# A fitted model's guesses (not simulated directly)

ML-r²SCAN gives the neutral O vacancy in manganese iron oxide Mn₃Fe₄O₁₂ (R3) (O-rich) an E_form of 2.73 eV.

ML-r2SCAN+U+rVV10 predicts that the cobalt technetium iodide CoTcI₆ (C2/m) has a hole effective mass mh* of 1.53 m0.

ML-r²SCAN predicts that amorphous Si56Ta44 oxide (remark: a learned potential made the glass) has a static relative permittivity of 8.1.

ML-r²SCAN predicts that Ir3C2H (R-3m) has an intrinsic resistivity at 300 K of 13.2 μΩ cm.

ML-r2SCAN+rVV10 with HSE06 band edges predicts that AgMg(110) on a B-type pentoxide-structured niobium pentoxide (110) substrate has a Schottky barrier to the conduction band of 0.46 eV.

ML-r2SCAN+rVV10 predicts that amorphous Ge23Sb15Si17Se45 (remark: a learned potential made the glass) has a density ρ of 4.35 g cm⁻³.

ML-r2SCAN+rVV10 with HSE06 band edges gives Sr vacancy in SrBe2Sb2 (P-3m1) (remark: further charges may be stable) an E(0/-1) - E_VBM of 0.01 eV.

ML-HSE06 predicts that the platinum vanadium sulfide PtVS₂ (P6₃/mmc) has a predicted band-gap energy of 0.00 eV.

ML-r²SCAN gives ordered Rb₀.₅Li₀.₅C (P4/nmm) a ΔHf of 0.06 eV/atom.

ML-HSE06 predicts that the indium gallium sulfide InGaS (P3m1) has a predicted band-gap energy of 0.00 eV.

ML-r2SCAN on a learned potential's paths gives O vacancy diffusion in strontium calcium rhodium oxide SrCa₂RhO₆ (P2₁/c) (ion charge: -2, path: the easiest) a diffusion barrier of 0.93 eV.

ML-HSE06 gives the rubidium cerium palladium sulfide RbCePdS₃ (Cmcm) a predicted band-gap energy of 0.00 eV.

ML-HSE06 + SOC predicts that the GaAs₁₋ₓPₓ (x = 0.1875)/In₀.₁₂₅Ga₀.₈₇₅As₀.₅₆₂₅P₀.₄₃₇₅ heterojunction on a (001) GaAs substrate (remark: this method failed a lab check) has a band offset CBM(In₀.₁₂₅Ga₀.₈₇₅As₀.₅₆₂₅P₀.₄₃₇₅) − CBM(GaAs₀.₈₁₂₅P₀.₁₈₇₅) of 0.00 eV.

ML-r²SCAN predicts that dilute-limit Pd incorporation in A15 Mo has a solution energy relative to the elemental solute of 0.23 eV.

ML-r2SCAN+rVV10 gives tetragonal niobium arsenide (001) on cubic zinc sulfide (110) (remark: this method failed a lab check) an interfacial work of separation of 2.30 J m-2.

ML-r2SCAN+U predicts that ScMn2AlO6 (Cm) (at 300 K) has a lattice thermal conductivity without isotope scattering of 11.1 W/(m·K).